# Predictions of a model fitted to DFT

## tetragonal Sr3Ti2O7 (001)/rhombohedral InF3 (01-12) heterojunction
ML-r²SCAN+rVV10 with HSE06 band edges results
valence offset (film less substrate): 5.1 eV

## rhombohedral Hf3MgRh4 (R-3m)
ML-r2SCAN results
plasma frequency: 4.8 eV

## (001)-oriented orthorhombic Ag3LiSr4 surface (Pmm2)
ML-r2SCAN results
adsorption energy of S by r2SCAN: -2.9 eV

## La6HfCo4Cu9P5 (Pm)
ML-r2SCAN results
estimated band gap: 0.0 eV

## amorphous Zr52Ti48 oxide
ML-r²SCAN+rVV10 results
remark: a learned potential made the glass
Young's modulus: 132 GPa

## (101)-oriented orthorhombic C3NiV3Zr2 surface (Imma)
ML-r2SCAN results
surface energy: 2.5 J/m²

## RbGa(CO3)2 (R-3), (0001) surface
ML-r2SCAN results
ionization energy: 4.2 eV

## tetragonal S4TeZn5 (I-4), temperature: 300
ML-r²SCAN+rVV10 results
mean lattice thermal conductivity with one isotope of each element at 300 K by the Boltzmann equation in r2SCAN: 17 W/(m K)

## amorphous Au50Ge50 oxide
ML-r²SCAN+rVV10 results
remark: a learned potential made the glass
Young's modulus: 49 GPa

## monoclinic AlB2O6Ti (C2/c)
ML-r²SCAN+U results
shear modulus: 127 GPa

## (001)-oriented triclinic BaLiS3Y surface (P1)
ML-r2SCAN results
surface energy: 0.6 J/m²

## AgMg (110) on C-terminated Ti3AlC (001)
ML-r²SCAN+rVV10 results
remark: this method failed a lab check
work of separation: 2.1 J/m²

## (10-11)-oriented hexagonal As2In2Sr surface (P63/mmc)
ML-r2SCAN results
surface energy: 0.8 J/m²

## tetragonal Ac4LaN5 (I4), temperature: 300
ML-r2SCAN results
mean lattice thermal conductivity with one isotope of each element at 300 K by the Boltzmann equation in r2SCAN: 2.8 W/(m K)

## trigonal Se (10-10) with a SnSe (100) [Pnma] overlayer
ML-r²SCAN+rVV10 results
remark: this method failed a lab check
work of separation: 0.3 J/m²

## cubic HfNd2O7Zr (Fd-3m)
ML-PBE0 results
remark: without LO-TO splitting
highest zone-center phonon: 804 cm⁻¹

## cubic BaMoO3 (100)/cubic CrN (100)
ML-r²SCAN+rVV10 with HSE06 band edges results
remark: this method failed a lab check
electron barrier: 0.6 eV

## 1L-PtTe2/Mo (111)
ML-r²SCAN+rVV10 results
unrelaxed work of separation: 2.6 J/m²

## orthorhombic BeK2S2 (Ibam), K_i diffusion, ion charge: 1, path: the easiest
ML-r²SCAN on a learned potential's paths results
migration barrier: 0.2 eV

## Na (110) on Al-terminated Ta2AlC (0001)
ML-r²SCAN+rVV10 results
remark: this method failed a lab check
work of separation: 1.2 J/m²

## amorphous Nb0.7Hf0.3O2.01N0.22 on GaN
ML-r²SCAN with hybrid band edges results
remark: a learned potential made the glass; this method failed a lab check
electron barrier: 0.7 eV

## (10-11)-oriented rhombohedral IrN2Y surface (R-3m), from the bulk band edges
ML-HSE06 results
ionization energy: 3.4 eV

## (411)-oriented cubic C3GdTh surface (I-43d)
ML-r²SCAN+rVV10 results
work function: 2.8 eV

## Ba2NaO2 (I4/mmm)
ML-r2SCAN results
estimated band gap: 0.0 eV

## (010)-oriented orthorhombic N3VZn2 surface (Imm2), from the bulk band edges
ML-r2SCAN results
ionization energy: 5.5 eV

## (11-22)-oriented trigonal Bi4O16VW3 surface (P3m1), from the bulk band edges
ML-r2SCAN results
ionization energy: 4.7 eV

## SnV7Si4 (P-3m1)
ML-r2SCAN results
estimated band gap: 0.0 eV

## monoclinic IrO5Sc2 (Cc)
ML-PBEsol results
shear modulus: 68 GPa

## 1L-PdS2/ZrSiSe
ML-r²SCAN+rVV10 results
unrelaxed work of separation: 0.3 J/m²

## body-centered tetragonal In, Mn in dilute solid solution
ML-r2SCAN results
heat of solution from its element: 0.4 eV

## W3Ru3Pt2 (Pmmm)
ML-r2SCAN results
formation energy: -0.1 eV per atom

## orthorhombic AsNaS4Sr (Ama2), temperature: 300
ML-r²SCAN+rVV10 results
mean lattice thermal conductivity with one isotope of each element at 300 K by the Boltzmann equation in r2SCAN: 0.6 W/(m K)